These calculated values have been blurred a little, so none is exact

Formula & Symmetry & System & Method & Binding energy when E_F lies at the conduction band's bottom [eV] \\
\hline
monoclinic HfO2 & P21/c & N on O's site next to Ti on Hf's site & approximate HSE06 & -0.41 \\